Output of a DFT surrogate for materials that may not exist.

We ran ML-PBEsol on Al6Ga2Fe3B8 (Cmmm) and found that its shear modulus is 100 GPa. We ran ML-r2SCAN on Sc₃InN (Pm-3m, #221) and found that its plasma frequency is 3.0 eV. When ZrTi₂PtN (101) (P4/mmm, #123) is calculated with ML-r2SCAN, the work function is 3.3 eV. When Ba₂SrCaF₈ (I4/mmm, #139) (absolute temperature 300 K) is calculated with ML-r2SCAN, the isotopically pure lattice thermal conductivity is 3 W/(m K). When Ru₂PdPt₄ (10-11) (R-3m, #166) is calculated with ML-BEEF-vdW, on RPBE's structures, the adsorption energy of CO by BEEF-vdW is -1.8 eV. When a Be (0001)/TiO2-ended SrTiO₃ (001) (cubic perovskite structure) stack is calculated with ML-r2SCAN+rVV10 with HSE06 band edges, the electron barrier is 0.6 eV. When Ta₉Nb₉P₂O₅₀ (I-4, #82) is calculated with ML-GW (G₀W₀@r2SCAN), the estimated band gap is 4.2 eV. When Mn₃ZnCN (0001) (P-3m1, #164) is calculated with ML-r2SCAN, the surface energy is 1.5 J/m2. We ran ML-r2SCAN+U+rVV10 on CsMgCrF₆ (P312, #149) and found that its hole mass is 39 m_e. We ran ML-r2SCAN+rVV10 on K₄CaI₆ (10-10) (R-3c, #167) and found that its surface energy is 0.2 J/m2. When Fm-3m Rh (111) grown on Pbam Pb₃O₄ (100) is calculated with ML-r2SCAN+rVV10 (remark: this method failed a lab check), the work of separation is 1.8 J/m². We ran ML-r2SCAN on glassy Y₀.₄₆Si₀.₄₂Ta₀.₁₂O₀.₉₇N₀.₅₇ (remark: a learned potential made the glass) and found that its formation energy is -2.6 eV/atom. When Sc₁₆Cu₄₀GeB₁₆P₇ (R3m, #160) is calculated with ML-r2SCAN, the energy of formation is -0.5 eV/atom. We ran ML-HSE06 on SrSiO₃ (001) (P2₁2₁2₁, #19) (from the bulk band edges) and found that its ionization energy is 6.8 eV. When Zr9Mn2Nb5Ru6 (P-3m1) is calculated with ML-r2SCAN, the estimated band gap is 0.0 eV. We ran ML-r2SCAN on Dy on α-Ga2O3(0001) and found that its interface energy is -7.0 J/m². We ran an ML model of the study of adsorption in HSE06 (starting from r2SCAN's structures) on Ti₅V₃Cu₄Ni₁₄ (221) (Cmme, #67) and found that its adsorption energy of H by HSE06 is -1.0 eV. When F on Te's site in Ba5SnTe6 (C2/m) is calculated with ML-r2SCAN+rVV10 with HSE06 band edges (remark: further charges may be stable), the transition level above valence band (0/-1) is 2.1 eV. We ran ML-r2SCAN+rVV10 with HSE06 band edges on Fm-3m Au(111) on C2/m BaBiO3(111) (remark: this method failed a lab check) and found that its electron barrier is 0.0 eV. When Mn₃Sn₂As₂F₂₄ (P-3, #147) is calculated with ML-r2SCAN+U and HSE06, the static permittivity is 5.6. When Li₆Be₃Ni₆Sb₂O₁₈ (Cmc2₁, #36) is calculated with ML-r2SCAN+U, the energy of formation is -1.9 eV/atom. When glassy S₅₆Te₃₀Ge₁₄ is calculated with ML-r2SCAN+rVV10 (remark: a learned potential made the glass), the formation energy is -0.1 eV/atom. When LiBeSc₅V₂Ge₈ (P2/m, #10) is calculated with ML-r2SCAN, the energy of formation is -0.6 eV/atom. We ran ML-HSE06 on glassy Si₀.₆₇Al₀.₃₃O₁.₆₅N₀.₁₂ (remark: a learned potential made the glass) and found that its estimated gap with tail states is 5.2 eV. We ran ML-r2SCAN on Cu₂Ni₂Sb₂O₉ (Pccn, #56) and found that its mean electron mass is 4 m_e. We ran ML-r2SCAN on Sr₂Ca₂P₂O (I4/mmm, #139) (temperature: 300) and found that its mean lattice thermal conductivity with one isotope of each element at 300 K by the Boltzmann equation in r2SCAN is 4 W/(m K). We ran ML-r2SCAN on FeCa6O12 (Cc) and found that its energy of formation is -2.2 eV/atom. We ran ML-r2SCAN on a neutral Sc-site vacancy in KSc₂F₇ (Cmmm, #65) (in the scandium-rich limit) and found that its defect formation energy is 16.5 eV. When a film of largely disordered Al₃Ti on amorphous HfO₂ is calculated with ML-r2SCAN (remark: a learned potential made the glass; this method failed a lab check), the effective work function is 3.6 eV. We ran ML-r2SCAN on VB on CdTe(110) and found that its interface energy is 2.3 J/m². When NbPtSi on 3C-SiC(001) is calculated with ML-r2SCAN with HSE06 band edges (remark: this method failed a lab check), the electron barrier is 0.6 eV. We ran ML-r2SCAN+rVV10 on Cs₂Au (R3m, #160) and found that its bulk modulus is 8 GPa.